Approximate values from a learned model for known or invented materials (not first-principles results)

amorphous silicon indium zinc lanthanum oxide (In/(Si+In+Zn+La) = 0.21, Zn/(Si+In+Zn+La) = 0.15, La/(Si+In+Zn+La) = 0.07) / ML-r²SCAN+rVV10 (remark: a learned potential made the glass) / density 3.94 g/cm³
CuInSnSe₄ (I4̄, #82) / ML-r²SCAN+rVV10 (remark: without LO-TO splitting) / highest optical phonon frequency at Γ 230 1/cm
(Sr,Ba)Ox-inserted amorphous SiO₂/HfO₂ (inserted cations: 75% Sr, 25% Ba) / ML-r2SCAN (remark: a learned potential made the glass; this method failed a lab check; the HfO2 is largely crystalline) / Vth change -1.231 V
KRaBiO₄ (I4mm, #107), neutral Bi vacancy defect (Vac_{Bi}), Bi-rich / ML-r²SCAN+rVV10 / formation energy E_f 7.33 eV
NaIn₃Se₃ (Pnnm, #58) / ML-r²SCAN+rVV10 / modulus of rigidity (G) 16.9 GPa
Zr6Zn4Ge2Mo3Pd2 (P4mm) / ML-r2SCAN / bulk elastic modulus 145 GPa
RhGe₂ (P6₂22, #180), (112̄1) face / ML-r2SCAN / work function φ 4.61 eV
TmYBi2 (P-3m1), (0001) surface / ML-RPBE / H adsorption energy (RPBE) -0.04 eV